Machine-learning estimates, not calculations

ML-r²SCAN+rVV10 gives Sr₂PdO₃ (001) (Immm) with a HfMo₂ (111) (Fd3̄m) overlayer (remark: this method failed a lab check: work of separation) a work of separation (WoS) of 1.98 J m⁻².